1. Sc3ZnIn8Bi24 (space group Pmmm): ML-r²SCAN visible light transmittance of a 10 nm film 15 %
2. W$_2$Bi$_5$AlBa$_8$O$_{24}$ (space group Cm): ML-r²SCAN Fröhlich coupling constant α for electrons 3.0
3. AlLaTeO$_6$ (space group P$\bar{3}$1c): ML-HSE electronic part of the polarisability (α$_{el}$) 12 Å³ per formula unit
4. CdY$_2$Fr$_2$GeBr$_{12}$ (space group Cm): ML-r2SCAN+rVV10 shifted to the HSE06 gap index of refraction along c at a wavelength of 589 nm 2.0
5. Rh$_3$Ag$_{27}$Y$_{10}$Yb$_3$Ca$_2$ (space group P6$_3$/mmc): ML-r²SCAN quasi-static Q$_{LSPR}$ (−ε$_1$/ε$_2$) at 633 nm 0.8
6. Mn3Ti2 (space group R-3m): ML-r²SCAN density 6.0 g/cm^3
7. Co-Pt-Zn compound Co$_4$PtZn (space group P2$_1$/m): ML-r²SCAN Im ε$_{inter}$ at ħω = 1 eV 45
8. La5O4(TeO3)2Br3 (space group C2/m): ML-r²SCAN m$_e$* (DOS) 2.5 m₀
9. ordered Sr$_{0.5}$Ca$_{1.5}$Si (space group P$\bar{1}$): ML-r2SCAN shifted to the HSE06 gap ideal solar cell efficiency η (thickness L = 0.5 μm, direct absorption) 20 %
10. Y3AlN2 (space group P63/mmc): ML-r²SCAN plasma frequency along the direction where it is lowest 1.1 eV
11. Ca-Ni-Ir-Zn compound CaNiIrZn (space group Cmm2): ML-r²SCAN resistivity–mean free path product (ρλ) 19 ×10⁻¹⁶ Ω m²
12. strontium copper zinc telluride (Sr$_7$Cu$_8$ZnTe$_{16}$) (space group Pmm2): ML-HSE maximum on-site magnetic moment 0.22 Bohr magnetons